Surrogate-model predictions

Calculations on P-421c Pd4Se(001) on Pm-3m K3OI(100) with estimated r2SCAN+rVV10 (remark: this method failed a lab check: work of separation) yield a work of separation of 1.8 J/m².
With estimated r2SCAN+rVV10, we obtain for YRh<sub>2</sub>(111) (Fd-3m) on an Os(10-11) (P6<sub>3</sub>/mmc) substrate a work of separation of 4.4 J/m².
Calculations on FePt(001) (P4/mmm) on a CaCN<sub>2</sub>(01-12) (R-3m) substrate with estimated r2SCAN+rVV10 (remark: this method failed a lab check: work of separation) yield a work of separation of 1.2 J/m².
Calculations on Cmcm CaSO4(100) on I4/mcm KN3(100) with estimated r2SCAN+rVV10 yield a work of separation of 0.8 J/m².
Calculations on TmOI(001) (P4/nmm) on a ScNiBi(100) (F-43m) substrate with estimated r2SCAN+rVV10 yield a work of separation of 0.7 J/m².
Calculations on PtSe<sub>2</sub>(0001) (P-3m1) on a Cu<sub>2</sub>CdGeTe<sub>4</sub>(001) (I-42m) substrate with estimated r2SCAN+rVV10 (remark: this method failed a lab check: work of separation) yield a work of separation of 0.4 J/m².
With estimated r2SCAN+rVV10, we obtain for Rh(111) on a zinc blende-structured SiC(110) substrate (remark: this method failed its lab check) a work of separation of 4 J/m².
Calculations on Ti<sub>2</sub>GaC(10-10) (P6<sub>3</sub>/mmc) on a TaB(010) (Cmcm) substrate with estimated r2SCAN+rVV10 yield a work of separation of 4.7 J/m².
Calculations on MgAg(110) (Pm-3m) on a KInTe<sub>2</sub>(100) (I4/mcm) substrate with estimated r2SCAN+rVV10 (remark: this method failed a lab check: work of separation) yield a work of separation of 0.7 J/m².
With estimated r2SCAN+rVV10, we obtain for V<sub>3</sub>B<sub>2</sub>(110) (P4/mbm) on an AuZn(100) (Pm-3m) substrate a work of separation of 3.9 J/m².
Calculations on PtIn<sub>2</sub>(111) (Fm-3m) on a BaMg<sub>2</sub>P<sub>2</sub>(0001) (P-3m1) substrate with estimated r2SCAN+rVV10 (remark: this method failed a lab check: work of separation) yield a work of separation of 1.6 J/m².
Calculations on CoSi<sub>2</sub>(110) (Fm-3m) on a Nb<sub>2</sub>AlC(0001) (P6<sub>3</sub>/mmc) substrate with estimated r2SCAN+rVV10 yield a work of separation of 4.9 J/m².
With estimated r2SCAN+rVV10, we obtain for CsPbCl<sub>3</sub>(100) (Pm-3m) on a CaHCl(001) (P4/nmm) substrate a work of separation of 0.3 J/m².
With estimated r2SCAN+rVV10, we obtain for R-3m PtCoO2(0001) on Pnnm CrB4(001) a work of separation of 6.1 J/m².
With estimated r2SCAN+rVV10, we obtain for ScB<sub>2</sub>(10-11) (P6/mmm) on a Sc<sub>2</sub>C(0001) (P-3m1) substrate a work of separation of 3.1 J/m².
Calculations on AuSn(10-11) (P6<sub>3</sub>/mmc) on a FeCo(110) (Pm-3m) substrate with estimated r2SCAN+rVV10 yield a work of separation of 2.9 J/m².
Calculations on Ta<sub>2</sub>O<sub>5</sub>(110) (C2/c) on a Cu<sub>3</sub>PSe<sub>4</sub>(010) (Pmn2<sub>1</sub>) substrate with estimated r2SCAN+rVV10 yield a work of separation of 0.5 J/m².
With estimated r2SCAN+rVV10, we obtain for Cu<sub>3</sub>TaS<sub>4</sub>(100) (P-43m) on a LiF(100) (Fm-3m) substrate a work of separation of 0.4 J/m².
With estimated r2SCAN+rVV10, we obtain for Nb<sub>3</sub>Ge(111) (Pm-3n) on a Co<sub>2</sub>MnAl(111) (Fm-3m) substrate a work of separation of 4.9 J/m².
Calculations on ScGe<sub>2</sub>(021) (Cmcm) on a RbHoO<sub>2</sub>(10-14) (R-3m) substrate with estimated r2SCAN+rVV10 (remark: this method failed a lab check: work of separation) yield a work of separation of 0.7 J/m².
With estimated r2SCAN+rVV10, we obtain for Hf(10-10) (P6<sub>3</sub>/mmc) on a KSmS<sub>2</sub>(10-14) (R-3m) substrate (remark: this method failed a lab check: work of separation) a work of separation of 1.5 J/m².
Calculations on Th(110) (Fm-3m) on a SrCaGe(100) (Pnma) substrate with estimated r2SCAN+rVV10 (remark: this method failed a lab check: work of separation) yield a work of separation of 1.2 J/m².
With estimated r2SCAN+rVV10, we obtain for P63/mmc Ru(10-11) on P21/c TaON(100) (remark: this method failed a lab check: work of separation) a work of separation of 2 J/m².
Calculations on Ce(001) on a TaN-terminated Ta<sub>2</sub>N(10−11) substrate with estimated r2SCAN+rVV10 (remark: this method has passed no lab check, and failed one on pairs that react) yield a work of separation of 3.1 J/m².